{"formula": "amorphous silicon aluminum titanium oxide (Si₀.₆₇Al₀.₂₆Ti₀.₀₇O₁.₈₇)", "xc": "ML-hybrid DFT (HSE06)", "remark": "a learned potential made the glass", "predicted bandgap energy with band tails included [eV]": 4.70}
{"formula": "β-Ga₁.₂₅Al₀.₇₅O₃/β-Al₀.₅In₀.₂₅Ga₁.₂₅O₃, strained to β-AlIn₀.₂₅Ga₀.₇₅O₃ (010)", "xc": "an ML model of a dielectric-dependent hybrid+SOC", "remark": "this method failed a lab check", "band offset CBM(second layer) − CBM(first layer) [eV]": -0.58}
{"formula": "trigonal Ti₇In₂Ni₂Pt₉", "sg": "P3₁21, No. 152", "xc": "ML-DFT (r2SCAN)", "formation energy per atom [eV/atom]": -0.85}
{"formula": "LiHoTe2", "sg": "I41/amd", "case": "(114) surface, from the bulk band edges", "xc": "ML-DFT (r2SCAN)", "remark": "4f levels left out", "ionisation energy [eV]": 4.95}
{"formula": "(011)-oriented orthorhombic Be(N₃)₂ surface", "sg": "Fddd, No. 70", "xc": "ML-DFT (r2SCAN)", "ionisation energy [eV]": 7.00}
{"formula": "Fm-3m Tl2PtCl6(111) on P41212 GeO2(001), fit 3", "xc": "ML-r2SCAN+rVV10 with HSE06 band edges", "band offset VBM(film) − VBM(substrate) [eV]": 1.56}
{"formula": "amorphous Fe-Al-Ga-Ta (16 at.% Al, 5 at.% Ga and 5 at.% Ta, balance Fe)", "xc": "ML-DFT (r2SCAN)", "remark": "a learned potential made the glass", "mass density [g/cm3]": 7.59}
{"formula": "monoclinic In₃AsS₄", "sg": "Cm, No. 8", "xc": "ML-DFT (r2SCAN)", "predicted Eg [eV]": 0.97}